Surrogate-model predictions:

When Co$_6$IrP [P4/mmm] is calculated with ML-r²SCAN, the interband ε2 (1 eV) is 44.1.